Values estimated by a neural network for real and hypothetical materials (not first-principles results).

glassy scandium silicon oxynitride (Sc0.52Si0.48O0.87N0.58)
functional: ML-r2SCAN
remark: a learned potential made the glass
predicted energy gap including band tails: 3.03 eV

Hf2TaIr in P4/mmm
functional: ML-r2SCAN
modulus of rigidity: 67 GPa

glassy Hf0.3La0.28Ti0.21Si0.21O1.86
functional: ML-r2SCAN with HSE06's shift
remark: a learned potential made the glass; this method failed a lab check
predicted Tauc-plot optical bandgap: 4.56 eV

AlF in P3
functional: ML-HSE06
predicted bandgap energy: 0.04 eV

Cd5GeBr12 in C2/m
functional: ML-r2SCAN+rVV10
CBM effective mass: 0.44 m₀

trigonal CrMn2Te6 in P-31m, no. 162
functional: ML-r2SCAN+rVV10
bulk modulus B: 34.0 GPa

trigonal Ag3La8LiRb4S16 in P-3, no. 147
functional: ML-HSE06
predicted bandgap energy: 2.78 eV

Rb2MgTi2Se6 in C2/m
functional: ML-r2SCAN+rVV10
predicted bandgap energy: 0.79 eV

cubic Zr4Bi4Ba3Rb5O24 in P-43m, no. 215
functional: ML-r2SCAN
predicted bandgap energy: 0.00 eV

BiScO3/PbZrO3 on PbSn0.5Ti0.5O3(001)
functional: an ML model of a dielectric-dependent hybrid with spin–orbit coupling
remark: this method failed a lab check
conduction band step from BiScO3 to PbZrO3: 0.01 eV

trigonal Ga2Ni2YLa in P-3m1, no. 164
functional: ML-r2SCAN
plasma frequency ωp: 4.03 eV

interface of ZnCdSe (18.75% Zn) with ZnMgSe (37.5% Zn) on a (001) InAs substrate
functional: ML-HSE06 with spin–orbit coupling
remark: this method failed a lab check
valence band step from Zn0.375Mg0.625Se to Zn0.1875Cd0.8125Se: 0.34 eV